## a-La<sub>0.76</sub>Si<sub>0.24</sub>O<sub>1.62</sub>
ML-r2SCAN with HSE06's shift results
remark: a learned potential made the glass; this method failed a lab check
estimated Tauc gap energy E<sub>T</sub>: 5.42 eV

## amorphous Hf62Y31Si7 oxynitride with 50% N
ML-r2SCAN with HSE06's shift results
remark: a learned potential made the glass; this method failed a lab check
estimated Tauc gap energy E<sub>T</sub>: 3.34 eV

## a-SrO-ZrO<sub>2</sub>-SiO<sub>2</sub> (38 mol% ZrO<sub>2</sub> and 17 mol% SiO<sub>2</sub>, balance SrO)
ML-r2SCAN with HSE06's shift results
remark: a learned potential made the glass; this method failed a lab check
estimated Tauc gap energy E<sub>T</sub>: 5.39 eV

## a-Al<sub>0.58</sub>Si<sub>0.42</sub>O<sub>x</sub>N<sub>y</sub> (N/(N+O) = 0.4)
ML-r2SCAN with HSE06's shift results
remark: a learned potential made the glass; this method failed a lab check
estimated Tauc gap energy E<sub>T</sub>: 5.06 eV

## a-Hf<sub>0.67</sub>Sc<sub>0.33</sub>O<sub>x</sub>N<sub>y</sub> (N/(N+O) = 0.42)
ML-r2SCAN with HSE06's shift results
remark: a learned potential made the glass; this method failed a lab check
estimated Tauc gap energy E<sub>T</sub>: 3.37 eV

## a-Hf<sub>0.64</sub>Al<sub>0.36</sub>O<sub>x</sub>N<sub>y</sub> (N/(N+O) = 0.62)
ML-r2SCAN with HSE06's shift results
remark: a learned potential made the glass; this method failed a lab check
estimated Tauc gap energy E<sub>T</sub>: 3.32 eV

## a-Cr<sub>46</sub>Se<sub>13</sub>Te<sub>41</sub>
ML-r2SCAN with HSE06's shift results
remark: a learned potential made the glass; this method failed a lab check
estimated Tauc gap energy E<sub>T</sub>: 1.40 eV

## amorphous Si31Al29K23Mg17 oxide
ML-r2SCAN with HSE06's shift results
remark: a learned potential made the glass; this method failed a lab check
estimated Tauc gap energy E<sub>T</sub>: 5.57 eV

## amorphous Nb50F29Hf21 oxide
ML-r2SCAN with HSE06's shift results
remark: a learned potential made the glass; this method failed a lab check
estimated Tauc gap energy E<sub>T</sub>: 4.30 eV

## amorphous La70Si30 oxynitride with 15% N
ML-r2SCAN with HSE06's shift results
remark: a learned potential made the glass; this method failed a lab check
estimated Tauc gap energy E<sub>T</sub>: 4.14 eV

## a-Sb<sub>36</sub>Se<sub>32</sub>Te<sub>32</sub>
ML-r2SCAN with HSE06's shift results
remark: a learned potential made the glass; this method failed a lab check
estimated Tauc gap energy E<sub>T</sub>: 0.93 eV

## a-Si<sub>0.82</sub>B<sub>0.18</sub>O<sub>1.91</sub>
ML-r2SCAN with HSE06's shift results
remark: a learned potential made the glass; this method failed a lab check
estimated Tauc gap energy E<sub>T</sub>: 8.22 eV